Estimated by a model fitted to DFT

ML-r2SCAN+rVV10 predicts that a FeB(001)/Al(111) junction has a work of separation of 2.85 J m⁻².

ML-r2SCAN+rVV10 predicts that the Ga$_{2}$O$_{3}$(0001) (corundum type)–V(110) interface (remark: this method failed a lab check: a work of adhesion's change between two substrates) has a work of separation of 2.47 J m⁻².

ML-r2SCAN+rVV10 predicts that a Mo$_{2}$N(100)/CuAu$_{3}$(110) junction has a work of separation of 2.85 J m⁻².

ML-r2SCAN+rVV10 predicts that a RhSi(100)/trigonal SiO$_{2}$(10-11) junction (remark: this method failed a lab check: work of separation) has a work of separation of 2.1 J m⁻².

ML-r2SCAN+rVV10 predicts that an YSi(010)/HoRh(100) junction has a work of separation of 3.2 J m⁻².

ML-r2SCAN+rVV10 gives P63/mcm Zr5Al3C(10-10) on P-6m2 TaN(10-11) a work of separation of 3.52 J m⁻².

ML-r2SCAN+rVV10 gives a hexagonal Si$_{3}$N$_{4}$(0001)/Cs$_{2}$ZrCl$_{6}$(111) junction a work of separation of 0.54 J m⁻².

ML-r2SCAN+rVV10 predicts that a Hg$_{3}$S$_{2}$Cl$_{2}$(100)/SiC(110) [F-43m] junction has a work of separation of 1.71 J m⁻².

ML-r2SCAN+rVV10 predicts that a BeTe(110)/RbSmS$_{2}$(0001) junction has a work of separation of 0.15 J m⁻².

ML-r2SCAN+rVV10 gives Pm-3m Ni3Si(110) on I-43d Bi4Si3O12(110) (remark: this method failed a lab check: work of separation) a work of separation of 1.49 J m⁻².

ML-r2SCAN+rVV10 predicts that Cmcm Nb2B3(010) on Pm-3n V3Si(110) has a work of separation of 4.76 J m⁻².

ML-r2SCAN+rVV10 predicts that the C40-structured NbSi$_{2}$(0001)–Cu(111) interface (remark: this method has passed no lab check, and failed one on pairs that react) has a work of separation of 3.32 J m⁻².

ML-r2SCAN+rVV10 predicts that an Os(0001)/Ba$_{2}$ZnN$_{2}$(110) junction (remark: this method failed a lab check: work of separation) has a work of separation of 2.17 J m⁻².

ML-r2SCAN+rVV10 predicts that a BaNbO$_{3}$(110)/PbS(100) junction (remark: this method failed a lab check: work of separation) has a work of separation of 0.99 J m⁻².

ML-r2SCAN+rVV10 predicts that Pm-3m TmIn3(111) on P63/mmc InSe(0001) (remark: this method failed a lab check: work of separation) has a work of separation of 0.45 J m⁻².

ML-r2SCAN+rVV10 gives a Zr$_{3}$O(10-11)/Pt$_{2}$Si(112) junction a work of separation of 3.89 J m⁻².

ML-r2SCAN+rVV10 predicts that an YPt$_{3}$(110)/W$_{5}$Si$_{3}$(110) junction has a work of separation of 4.65 J m⁻².

ML-r2SCAN+rVV10 gives a Cu(111)/AgAlS$_{2}$(110) junction (remark: this method failed a lab check: work of separation) a work of separation of 1.28 J m⁻².

ML-r2SCAN+rVV10 predicts that a hexagonal CdSe(11-20)/CaWO$_{4}$(112) junction has a work of separation of 0.6 J m⁻².

ML-r2SCAN+rVV10 gives a MgCl$_{2}$(0001)/CaAgAs(0001) junction a work of separation of 0.27 J m⁻².

ML-r2SCAN+rVV10 predicts that a Nb$_{3}$Pt(100)/LuIr$_{2}$(100) junction has a work of separation of 5.34 J m⁻².

ML-r2SCAN+rVV10 predicts that a ThRh$_{3}$(110)/SnO$_{2}$(100) junction (remark: this method failed a lab check: work of separation) has a work of separation of 2.87 J m⁻².

ML-r2SCAN+rVV10 predicts that a Nb(111)/Ir(111) junction has a work of separation of 5.02 J m⁻².

ML-r2SCAN+rVV10 gives F-43m CuI(100) on Fd-3m ZnGa2O4(100) a work of separation of 0.9 J m⁻².